Approximate values: calculated results with some random noise added.

The conduction band discontinuity ΔE_c (positive if higher in MgCl₂) for monolayer MgCl₂ stacked on monolayer HfS₂, according to approximate r²SCAN+rVV10 with HSE06 band edges, is about 3.27 eV.
Note that the approximate r²SCAN+rVV10 with HSE06 band edges conduction band discontinuity ΔE_c (positive if higher in CaI₂) for monolayer CaI₂ stacked on monolayer SnS is 0.71 eV.
We consider monolayer MoₓW₁₋ₓTe₂ (x = 0.5) stacked on monolayer WSe₂, for which the approximate r²SCAN+rVV10 with HSE06 band edges conduction band discontinuity ΔE_c (positive if higher in Mo₀.₅W₀.₅Te₂) is -0.2 eV.
The short answer is that the approximate r²SCAN+rVV10 with HSE06 band edges conduction band discontinuity ΔE_c (positive if higher in MoSeTe) for monolayer MoSeTe stacked on monolayer ZnPS₃ is about 0.32 eV.
Q: What is the approximate r²SCAN+rVV10 with HSE06 band edges conduction band discontinuity ΔE_c (positive if higher in ZrS₂) for ZrS2 on ZrSeS? A: about -0.26 eV.
Turning to monolayer ZrSe₂ stacked on monolayer PtTeS, the approximate r²SCAN+rVV10 with HSE06 band edges conduction band discontinuity ΔE_c (positive if higher in ZrSe₂) amounts to about 0.39 eV.
For In2Se3-oct on GeBi2Te4 (remark: unreliable, as it has next to no gap), the approximate r²SCAN+rVV10 with HSE06 band edges conduction band discontinuity ΔE_c (positive if higher in In₂Se₃-oct) is -0.5 eV.
Within the approximate r²SCAN+rVV10 with HSE06 band edges approximation, the conduction band discontinuity ΔE_c (positive if higher in SnSe₂) for monolayer SnSe₂ stacked on monolayer CdI₂ takes the value -1.44 eV.
For Mo0.75W0.25Se2 on WSe2, the approximate r²SCAN+rVV10 with HSE06 band edges conduction band discontinuity ΔE_c (positive if higher in Mo₀.₇₅W₀.₂₅Se₂) is 0.12 eV.
With approximate r²SCAN+rVV10 with HSE06 band edges, the conduction band discontinuity ΔE_c (positive if higher in Ca(OH)₂) for monolayer Ca(OH)₂ stacked on monolayer PbFI is about 3.1 eV.
We report the approximate r²SCAN+rVV10 with HSE06 band edges conduction band discontinuity ΔE_c (positive if higher in PtS₂) for monolayer PtS₂ stacked on monolayer WS₂ as -0.65 eV.
As for monolayer MoₓW₁₋ₓTe₂ (x = 0.75) stacked on monolayer MoSeTe, the conduction band discontinuity ΔE_c (positive if higher in Mo₀.₇₅W₀.₂₅Te₂) with approximate r²SCAN+rVV10 with HSE06 band edges comes out at about -0.3 eV.
The value we adopt for the approximate r²SCAN+rVV10 with HSE06 band edges conduction band discontinuity ΔE_c (positive if higher in GaSe) of GaSe on GaGeTe is -0.11 eV.
Our approximate r²SCAN+rVV10 with HSE06 band edges estimate of the conduction band discontinuity ΔE_c (positive if higher in CH) for monolayer CH stacked on monolayer WS₂ is about 2.87 eV.
